Machine-learning estimates for real and hypothetical materials:

Ti3Al4C6 [R-3m, No. 166], Al_Ti + Ti_Al antisite pair, charge: 0 / ML-r2SCAN / energy to exchange two nearby atoms 1.86 eV